Learned estimates of DFT results (not first-principles results).

- CsKCd2Sb2 (space group P-3m1, No. 164): ML-r2SCAN+rVV10 electron effective mass 0.079 m₀
- MgInGaTe4 (space group I-4): ML-r2SCAN+rVV10 electron effective mass 0.43 m₀
- RbTa3O6(TeO3)2 (space group Pbcm, No. 57): ML-r2SCAN electron effective mass 1.41 m₀
- KPOCl4 (space group C2): ML-r2SCAN+rVV10 electron effective mass 1.00 m₀